* trigonal BFO4Se (space group P3): ML-r2SCAN elastic modulus (E) 54 GPa
* monoclinic Ba8In2Ru (space group C2/m): ML-r2SCAN elastic modulus (E) 18 GPa
* triclinic AuB8In2Rh8Zr2 (space group P1): ML-r2SCAN elastic modulus (E) 207 GPa
* tetragonal Ce2CsIr3Os (space group P4/mmm): ML-r2SCAN elastic modulus (E) 61 GPa
* Cu3IrRh2 (space group P21/m): ML-r²SCAN+rVV10 elastic modulus (E) 231 GPa
* tetragonal I3KSr (space group P4/mbm): ML-r²SCAN+rVV10 elastic modulus (E) 17 GPa
* tetragonal CsGdNi4Ta4 (space group P4/mmm): ML-r2SCAN elastic modulus (E) 82 GPa
* orthorhombic InNi13Pd11W3 (space group Cmce): ML-PBEsol elastic modulus (E) 222 GPa
* monoclinic Li4NiO6Se (space group C2): ML-r²SCAN+U elastic modulus (E) 183 GPa
* monoclinic O18Sn3Te4W2 (space group P2_1): ML-r²SCAN+rVV10 elastic modulus (E) 74 GPa
* beta-potassium chromate: ML-r²SCAN+U elastic modulus (E) 41 GPa
* Li3Cr3Sn4AsSe12 (space group Pnma): ML-r²SCAN+rVV10 elastic modulus (E) 57 GPa
* tetragonal BrSV (space group I-4m2): ML-r2SCAN elastic modulus (E) 54 GPa
* triclinic Cs2Ge5La4S7Y2 (space group P1): ML-r2SCAN elastic modulus (E) 51 GPa
* MgSr8As6 (space group R-3): ML-r²SCAN+rVV10 elastic modulus (E) 47 GPa
* rhombohedral LaMg4Sn3 (space group R-3m): ML-r2SCAN elastic modulus (E) 59 GPa
* Ba2Ta3Co2Si2N3 (space group P4mm): ML-r2SCAN elastic modulus (E) 154 GPa
* Y10In3As3 (space group P2/m): ML-r2SCAN elastic modulus (E) 101 GPa
* CuAgMn2 (space group P4/mmm): ML-r2SCAN elastic modulus (E) 106 GPa
* rhombohedral CS3Ti3 (space group R-3m): ML-r2SCAN elastic modulus (E) 144 GPa
* triclinic Ni5Rh6 (space group P-1): ML-r²SCAN+rVV10 elastic modulus (E) 292 GPa
* Co16NiFe7Sn8Se32 (space group Cm): ML-r2SCAN elastic modulus (E) 69 GPa
* orthorhombic CeLaNbO7Sr (space group Imma): ML-r2SCAN elastic modulus (E) 176 GPa
* SrNi4As2 (space group P42/mnm): ML-PBEsol elastic modulus (E) 159 GPa
* hexagonal AgAu2Ca3Sn3 (space group P-62m): ML-r2SCAN elastic modulus (E) 81 GPa
* tetragonal Ir5Mo4V (space group P4/mmm): ML-r2SCAN elastic modulus (E) 466 GPa
* tetragonal Be2Mg9Ni (space group P4/mmm): ML-r2SCAN elastic modulus (E) 68 GPa
* triclinic C5H5MnN5O3 (space group P-1): ML-r²SCAN+rVV10 elastic modulus (E) 24 GPa
* trigonal In5LaN6 (space group P31m): ML-r2SCAN elastic modulus (E) 121 GPa
* orthorhombic Au2MoN7Re2Y2 (space group Pmmm): ML-r2SCAN elastic modulus (E) 261 GPa
* La2PdNiGa (space group Cc): ML-r²SCAN+rVV10 elastic modulus (E) 58 GPa
* cubic BaCu4Nd (space group F-43m): ML-r2SCAN elastic modulus (E) 50 GPa